Values estimated by a neural network for real and hypothetical materials (not calculations)

formula	method	remark	formation energy E_f [eV/atom]
melt-quenched amorphous Ta₀.₅₃Sn₀.₂₇Si₀.₂O₂.₂₇	ML-r²SCAN+rVV10	a learned potential made the glass	-2.7
melt-quenched amorphous Si₀.₁₃Se₀.₅S₀.₃₇	ML-r²SCAN+rVV10	a learned potential made the glass	-0.1
melt-quenched amorphous Al₀.₈Ti₀.₂O₁.₆	ML-r²SCAN+rVV10	a learned potential made the glass	-3.3
amorphous C59B28N13 at 2.388 g/cm³	ML-r²SCAN+rVV10	a learned potential made the glass	0.2
a-Ni₀.₆₅La₀.₂P₀.₁₅	ML-r2SCAN	a learned potential made the glass	-0.5
melt-quenched amorphous Ta₀.₇₆Hf₀.₂₄O₂.₃₈	ML-r²SCAN+rVV10	a learned potential made the glass	-3.2
melt-quenched amorphous B₀.₅₂Ti₀.₂₈Ta₀.₁₄La₀.₀₆O₁.₇₈	ML-r²SCAN+rVV10	a learned potential made the glass	-2.9
melt-quenched amorphous In₀.₀₈Ge₀.₁₈P₀.₁₄Se₀.₆	ML-r²SCAN+rVV10	a learned potential made the glass	-0.2